Task: estimate the ML-r2SCAN+rVV10 with HSE06 band edges result for a tetragonal CsAuCl$_{3}$(112)/rhombohedral RbYS$_{2}$(10-11) heterostructure.
Answer: valence band step from RbYS$_{2}$ to CsAuCl$_{3}$ -0.25 eV

Task: estimate the ML-r2SCAN+rVV10 with HSE06 band edges result for a cubic cadmium telluride (110)/monoclinic LiTa$_{3}$O$_{8}$(010) heterostructure.
Answer: valence band step from LiTa$_{3}$O$_{8}$ to CdTe 3.06 eV

Task: estimate the ML-r2SCAN+rVV10 with HSE06 band edges result for an orthorhombic strontium hafnate (001)/cubic lead sulfide (100) heterostructure, coincidence cell 2.
Answer: valence band step from PbS to SrHfO$_{3}$ -2.87 eV

Q: What does ML-r2SCAN+rVV10 with HSE06 band edges give for a cubic K$_{2}$Pt(111)/hexagonal zinc oxide (11-20) heterostructure?
A: The valence band step from ZnO to K$_{2}$Pt is 1.61 eV.

Task: estimate the ML-r2SCAN+rVV10 with HSE06 band edges result for a cubic indium phosphide (110)/orthorhombic calcium sulfate (001) heterostructure.
Answer: valence band step from CaSO$_{4}$ to InP 3.20 eV

Q: What does ML-r2SCAN+rVV10 with HSE06 band edges give for a tetragonal germanium dioxide (100)/indium monoselenide (0001) [P6$_{3}$/mmc] heterostructure?
A: The valence band step from InSe to GeO$_{2}$ is -3.54 eV.

Task: estimate the ML-r2SCAN+rVV10 with HSE06 band edges result for P-62m CaAgAs(10-10) on I-42d AgAlSe2(110), fit 2.
Answer: valence band step from AgAlSe$_{2}$ to CaAgAs 1.75 eV

Task: estimate the ML-r2SCAN+rVV10 with HSE06 band edges result for a trigonal SrMg$_{2}$Bi$_{2}$(10-11)/tetragonal iron(II) fluoride (101) heterostructure, coincidence cell 2.
Answer: valence band step from FeF$_{2}$ to SrMg$_{2}$Bi$_{2}$ 2.09 eV

Task: estimate the ML-r2SCAN+rVV10 with HSE06 band edges result for I-42d AgGaTe2(101) on Pnma Ca3SiO(001).
Answer: valence band step from Ca$_{3}$SiO to AgGaTe$_{2}$ -1.06 eV

Task: estimate the ML-r2SCAN+rVV10 with HSE06 band edges result for P-3m1 MgI2(0001) on R-3m KNdTe2(10-14) (remark: 4f levels left out).
Answer: valence band step from KNdTe$_{2}$ to MgI$_{2}$ -2.23 eV

Q: What does ML-r2SCAN+rVV10 with HSE06 band edges give for Fm-3m CdF2(110) on I-42d ZnGeAs2(101)?
A: The valence band step from ZnGeAs$_{2}$ to CdF$_{2}$ is -4.50 eV.

Task: estimate the ML-r2SCAN+rVV10 with HSE06 band edges result for F-43m AlAs(110) on P-1 Nb2Se9(010).
Answer: valence band step from Nb$_{2}$Se$_{9}$ to AlAs -0.18 eV

Q: What does ML-r2SCAN+rVV10 with HSE06 band edges give for a cubic cadmium fluoride (111)/monoclinic gadolinium tantalate (010) heterostructure (remark: 4f levels left out)?
A: The valence band step from GdTaO$_{4}$ to CdF$_{2}$ is -1.55 eV.

Q: What does ML-r2SCAN+rVV10 with HSE06 band edges give for a cubic magnesium oxide (100)/hexagonal indium monotelluride (0001) heterostructure?
A: The valence band step from InTe to MgO is -1.31 eV.

Q: What does ML-r2SCAN+rVV10 with HSE06 band edges give for an orthorhombic LiC(011)/rhombohedral aluminum fluoride (0001) heterostructure?
A: The valence band step from AlF$_{3}$ to LiC is 5.61 eV.

Task: estimate the ML-r2SCAN+rVV10 with HSE06 band edges result for a cubic NbRuSb(110)/orthorhombic barium metaniobate (010) heterostructure.
Answer: valence band step from BaNb$_{2}$O$_{6}$ to NbRuSb 3.72 eV

Task: estimate the ML-r2SCAN+rVV10 with HSE06 band edges result for a cubic gallium antimonide (110)/orthorhombic cesium lead bromide (010) heterostructure.
Answer: valence band step from CsPbBr$_{3}$ to GaSb 1.22 eV

Task: estimate the ML-r2SCAN+rVV10 with HSE06 band edges result for a tetragonal gold(I) bromide (001)/monoclinic ScAl$_{3}$N$_{4}$(010) [wurtzite (11-20)] heterostructure.
Answer: valence band step from ScAl$_{3}$N$_{4}$ to AuBr 0.34 eV

Q: What does ML-r2SCAN+rVV10 with HSE06 band edges give for a tetragonal magnesium silicon arsenide (001)/cubic lead sulfide (100) heterostructure?
A: The valence band step from PbS to MgSiAs$_{2}$ is -0.36 eV.

Q: What does ML-r2SCAN+rVV10 with HSE06 band edges give for a hexagonal manganese telluride (11-20)/hexagonal cadmium sulfide (11-20) heterostructure, coincidence cell 2?
A: The valence band step from CdS to MnTe is 1.75 eV.

Q: What does ML-r2SCAN+rVV10 with HSE06 band edges give for a cubic barium zirconate (110)/orthorhombic AlGaN$_{2}$(010) [wurtzite (10-10)] heterostructure?
A: The valence band step from AlGaN$_{2}$ to BaZrO$_{3}$ is -1.36 eV.

Q: What does ML-r2SCAN+rVV10 with HSE06 band edges give for Ama2 Sr2SnS4(100) on P2/c ScTaO4(010)?
A: The valence band step from ScTaO$_{4}$ to Sr$_{2}$SnS$_{4}$ is 1.75 eV.

Q: What does ML-r2SCAN+rVV10 with HSE06 band edges give for an orthorhombic calcium bromide (010)/monoclinic bismuth vanadate (11-1) heterostructure?
A: The valence band step from BiVO$_{4}$ to CaBr$_{2}$ is 0.34 eV.

Q: What does ML-r2SCAN+rVV10 with HSE06 band edges give for a cubic beryllium selenide (110)/triclinic Te$_{3}$SeO$_{8}$(001) heterostructure?
A: The valence band step from Te$_{3}$SeO$_{8}$ to BeSe is 1.84 eV.